Surrogate-model predictions

{"formula": "cubic In2O3", "case": "Y_In-N_i complex", "xc": "ML-estimated HSE06", "remark": "shallow levels aren't counted", "(+1/0) level measured from the valence band maximum [eV]": 1.99}
{"formula": "alpha-quartz SiO2", "sg": "P3221", "case": "complex of Al on the Si site and Sr in place of one Si atom", "xc": "ML-HSE06", "remark": "shallow levels aren't counted", "(-2/-3) level measured from the valence band maximum [eV]": 4.8}
{"formula": "α-Al2O3", "sg": "R-3c", "case": "Sc-on-Al substitution adjacent to one F atom in place of a host O atom", "xc": "surrogate HSE06", "remark": "shallow levels aren't counted", "ε(+1/-1) above the valence band maximum [eV]": 6.97}
{"formula": "rutile SnO2", "sg": "P42/mnm", "case": "Si in place of one O atom paired with a H atom at an interstitial site", "xc": "ML-HSE06", "remark": "shallow levels aren't counted", "thermodynamic charge transition level (+1/0) from the valence band [eV]": 2.06}
{"formula": "ZrSiO4", "sg": "I41/amd", "case": "As_O substitution paired with C in place of one Zr atom", "xc": "ML-predicted HSE06", "remark": "shallow levels aren't counted", "+1/-1 ionization level above the VBM [eV]": 3.01}
{"formula": "rock-salt MgO", "case": "complex of the Sn_Mg substitutional defect and a single La atom replacing Mg at nearest-neighbour separation", "xc": "surrogate HSE06", "remark": "shallow levels aren't counted", "position of the 0/-1 level above the VBM [eV]": 6.27}
{"formula": "zinc-blende SiGe", "case": "carbon in place of one germanium atom beside an arsenic atom occupying a silicon site, an ordered alloy", "xc": "estimated HSE06", "remark": "shallow levels aren't counted", "+1/0 level relative to the VBM [eV]": 0.68}
{"formula": "wurtzite GaN", "case": "Zr in place of one Ga atom paired with interstitial Ga", "xc": "ML-HSE06", "remark": "shallow levels aren't counted", "transition level above valence band (+2/+1) [eV]": 2.79}
{"formula": "2H-WS2", "case": "complex of a sodium atom occupying a tungsten site and the sulfur vacancy", "xc": "ML-HSE06", "remark": "shallow levels aren't counted", "-1/-2 ionization level above the VBM [eV]": 0.94}
{"formula": "Si2N2O", "sg": "Cmc21", "case": "Si substituting for N next to a Fe interstitial", "xc": "surrogate HSE06", "remark": "shallow levels aren't counted", "+1/0 level relative to the VBM [eV]": 2.4}
{"formula": "zinc-blende InP", "case": "Ga_P-Hf_In complex", "xc": "ML-predicted HSE06", "remark": "shallow levels aren't counted", "location of ε(0/-1) above the valence band edge [eV]": 0.8}
{"formula": "monoclinic HfO2", "case": "Be_Hf substitutional defect paired with a single Ba atom replacing Hf at nearest-neighbour distance", "xc": "surrogate HSE06", "remark": "shallow levels aren't counted", "thermodynamic 0/-2 level above the valence band [eV]": 1.44}